Machine-learning estimates, not calculations

- diamond cubic Si, interstitial Na atom and the N interstitial on neighbouring sites: surrogate HSE06 pair binding energy for a Fermi level at the conduction band's bottom 1.2 eV